Estimates for ideal, clean interfaces

Fm-3m ScSe(100) covered by P63/mmc Cr2AlC(0001) by ML-r2SCAN+rVV10 => W_sep 2.29 J/m2
I-4 ZnAl2Se4(100) covered by P63/mmc Co(0001) by ML-r2SCAN+rVV10 (remark: this method failed a lab check: work of separation) => W_sep 1.25 J/m2
P42/mnm MgTa2O6(100) on R-3m BaSiF6(11-20) by ML-r2SCAN+rVV10 => W_sep 0.53 J/m2
interface between Al(001) and Al-ended Ti3AlC2(0001) by ML-r2SCAN+rVV10 (remark: this method has passed no lab check, and failed one on pairs that react) => W_sep 2.26 J/m2
P-62m Pt2Ge(10-11) on Pn-3m SiC2N4(100) by ML-r2SCAN+rVV10 (remark: this method failed a lab check: work of separation) => W_sep 0.91 J/m2
F-43m GaN(110) covered by Fd-3m LaRu2(110) by ML-r2SCAN+rVV10 (remark: this method failed a lab check: work of separation) => W_sep 2.89 J/m2
P41212 TeO2(110) covered by P2/c YTaO4(010) by ML-r2SCAN+rVV10 => W_sep 0.69 J/m2
interface between Sn(100) and YB2(10−11) by ML-r2SCAN+rVV10 (remark: this method has passed no lab check, and failed one on pairs that react) => W_sep 1.93 J/m2